We used a machine-learned model to estimate what the named method would give for every value below; these are not calculations or measurements. Some random noise has been added.

Density functional theory with ML-estimated r2SCAN meta-GGA puts the segregation energy (energy change on moving the dopant from inside the semiconductor to its most stable interface site) for Cr3Si (A15) on SiGe (100) with As on the Si sublattice at the interface (remark: an idealized interface) at -1.04 eV.
In ML-estimated r2SCAN meta-GGA, the interfacial dopant segregation energy associated with a single Ta interstitial at the Si (110) face beneath a layer of Cr3Si (remark: an idealized interface) is -3.15 eV.
Q: What is the ML-estimated r2SCAN meta-GGA bulk-to-interface transfer energy (dopant energy at the best interface site minus that in the semiconductor) for interstitial Cl at an interface site in the ScGe/Si (100) stack (remark: an idealized interface)? A: -4.15 eV.
We consider the Au_i defect at the plane of contact between Ti5Sn3 and Si (111) (remark: an idealized interface), for which the ML-estimated r2SCAN meta-GGA energy of segregation (dopant at the optimal interface site minus dopant in the semiconductor) is -3.1 eV.
When a substitutional B atom at the interface between Lu0.8Ti0.2O1.6 and Si (100) (remark: an idealized interface; a learned potential made the glass) is treated with ML-estimated r2SCAN meta-GGA, the dopant segregation energy is -0.6 eV.
The short answer is that the ML-estimated r2SCAN meta-GGA solute segregation energy (energy with the dopant at its preferred interface site less that with it in the semiconductor) for the Y3Ge5/Si (111) heterointerface hosting Se substituting for Si (remark: an idealized interface) is -1.2 eV.
Based on ML-estimated r2SCAN meta-GGA, the dopant segregation energy (best interface site relative to the semiconductor interior, negative if the interface is preferred) for Ir on Si (100) with the H interstitial at the interface (remark: an idealized interface) is estimated at -1.13 eV.
Q: What is the ML-estimated r2SCAN meta-GGA segregation energy (final minus initial energy as the dopant leaves the semiconductor interior for the best interface site) for the W_i defect at the junction of TiGe2 and SiGe (100) (remark: an idealized interface)? A: -1.9 eV.
For the bulk-to-interface segregation energy of a single Al atom replacing Si where Ni2In3 meets Si (100) (remark: an idealized interface), ML-estimated r2SCAN meta-GGA yields -1.2 eV.
The ML-estimated r2SCAN meta-GGA data give the segregation energy (negative when the best interface site is more stable than a site inside the semiconductor) for the Hf interstitial at the interface of NbIr on Si (100) (remark: an idealized interface) as -3.5 eV.
We consider one Cu atom in an interstitial position at the interface between Rh2Si and Si (111) (remark: an idealized interface), for which the ML-estimated r2SCAN meta-GGA segregation energy per atom (most stable interface position minus a position inside the semiconductor) is about -1.8 eV.
In ML-estimated r2SCAN meta-GGA, the segregation energy associated with the Al2Hf2O7/Si (100) heterointerface hosting the Co interstitial (remark: an idealized interface; a learned potential made the glass) is 0.0 eV.
For Ge on a host lattice site at the plane of contact between La and Si (110) (remark: an idealized interface), ML-estimated r2SCAN meta-GGA gives the segregation energy (negative when the best interface site is more stable than a site inside the semiconductor) as -0.3 eV.
The segregation energy per atom (most stable interface position minus a position inside the semiconductor) for one Al atom in place of a host Ge atom at the interface of Ge (110) with an overlayer of Ru2Si (remark: an idealized interface), according to ML-estimated r2SCAN meta-GGA, is about -0.6 eV.
The solute segregation energy (energy with the dopant at its preferred interface site less that with it in the semiconductor) that ML-estimated r2SCAN meta-GGA assigns to Au at an interstitial site at the Si (100) face beneath a layer of Al2Ti2O7 (remark: an idealized interface; a learned potential made the glass) is -0.62 eV.
Checked the ML-estimated r2SCAN meta-GGA segregation energy (negative when the best interface site is more stable than a site inside the semiconductor) for the Mo interstitial at the junction of Hf3Ge2 and Ge (110) (remark: an idealized interface) and got -2.7 eV.
For one O atom in an interstitial position at the interface of Si (111) with an overlayer of Ni3Ge (remark: an idealized interface), we find the ML-estimated r2SCAN meta-GGA dopant segregation energy to be about 0.2 eV.
Within ML-estimated r2SCAN meta-GGA, the best-site segregation energy for a single N atom replacing Ge at the plane of contact between TiZrO4 and Ge (100) (remark: an idealized interface; a learned potential made the glass) comes to -0.88 eV.
